Provenance: each value below was estimated by a machine-learned model emulating the named method, and none was calculated or measured. Some random noise has been added.

For the 1NN complex of an extra Ni atom between lattice sites with one Hf atom in an interstitial position in zinc-blende ZnSe, the ML-predicted HSE06 association energy (energy released on pairing, with all species neutral) is about 1.45 eV.
Based on ML-predicted r2SCAN+rVV10, the relaxed separation work (lower of the values for leaving the impurity on the film or on the substrate) for a layer of Au(111) on a substrate of scheelite-type BaWO4(001) with S at a coverage of 3/4 ML sandwiched between them (remark: this method failed a lab check: a work of adhesion's change between two substrates) is estimated at 0.4 J/m2.
ML-predicted HSE06 | the complex formed when the Ta_i defect joins a vacant site bordered by one Bi in substitutional positions in Ge (Fd-3m) (remark: all defects neutral) | binding energy of the added interstitial | about 3.2 eV
Based on ML-predicted HSE06, the pairing energy (isolated neutral defects minus neutral pair, positive if bound) for Ta substituting for Te in the first coordination shell of an extra Zr atom on the monolayer in monolayer MoTe2 is estimated at 1.6 eV.
Based on ML-predicted HSE06, the binding energy (cost of moving the two defects far apart, all species neutral) for Si on the Se sublattice in the first coordination shell of Mo occupying one W site in bulk 2H-WSe2 is estimated at 0.3 eV.
Within the ML-predicted HSE06 approximation, the interstitial binding energy (relative to the existing neutral cluster and a distant neutral interstitial, positive if bound) for germanium containing interstitial H attached to a cluster of four Al substituted next to a vacancy takes the value 1.64 eV.
Turning to an extra B atom between lattice sites at the GdSi/Ge(110) interface (remark: an idealized interface), the ML-predicted r2SCAN dopant segregation energy (best interface site relative to the semiconductor interior, negative if the interface is preferred) amounts to -3.7 eV.
Within ML-predicted HSE06, the association energy (energy released on pairing, with all species neutral) for substitutional Sr on the Ge site adjacent to the In-on-Ge substitution in Ge comes to about 0.4 eV.
For TiO2 (I41/amd) containing the Ru-on-Ti substitution and the As_O substitutional defect as nearest neighbours, the binding energy (energy released when two neutral defects form a neutral pair) at the ML-predicted HSE06 level of theory is 1.83 eV.
The ML-predicted HSE06 data give the binding energy for Cr at an interstitial site in the first coordination shell of Au occupying one Ge site in germanium (remark: all defects neutral) as 1.5 eV.
Checked the ML-predicted r2SCAN+rVV10 relaxed separation energy per unit area for the Cu(001)/aluminium diboride-type ScB2(10-11) stack with N at an areal density of 7.2 nm^-2 between the layers (remark: this method has passed no lab check, and failed one on pairs that react) and got 2.07 J/m².
Going by ML-predicted HSE06, the defect-pair binding energy (all species neutral, positive for attraction) for the Au-on-Ge substitution and one Ag atom in place of a host Si atom side by side in SiGe should be about 0.83 eV.
For the binding energy for Sb on a host lattice site next to B at an interstitial site in Ge (Fd-3m) (remark: all defects neutral), the ML-predicted HSE06 value is 0.4 eV.
Within ML-predicted HSE06, the binding energy for a single B interstitial directly beside Mo at a site normally held by Ge in Ge (remark: all defects neutral) comes to about 2.7 eV.
For the 1NN complex of a single Cl atom replacing Si with an interstitial O atom in silicon (remark: all defects neutral), the pair binding energy expected from ML-predicted HSE06 is about 1.9 eV.
According to ML-predicted HSE06, the association energy (energy released on pairing, with all species neutral) for the 1NN complex of Sb at a site normally held by Ge with an extra Cu atom between lattice sites in SiGe, ordered as zinc blende (the real alloy is random) equals 0.34 eV.
For Se substituting for P with C on the P sublattice as its nearest neighbour in zinc-blende InP, the ML-predicted HSE06 complex binding energy (sum of the two neutral formation energies minus that of the neutral pair) is about 1.2 eV.
